Cr2 K1 Na1 Se4(10-2) surface (P1, No. 1); ML-r²SCAN+rVV10; surface energy γ: 0.54 J/m²
Cd2 Hg1 Se1 Te2(150) surface (Cmc2_1, No. 36); ML-DFT-r2SCAN; surface energy γ: 0.22 J/m²